Machine-learning estimates, not calculations

surrogate r2SCAN+rVV10 predicts that Fe<sub>4</sub>N (100) (Pm-3m) on a MoGe<sub>2</sub> (001) (Pnma) substrate has an interfacial work of separation of 3.94 J m-2.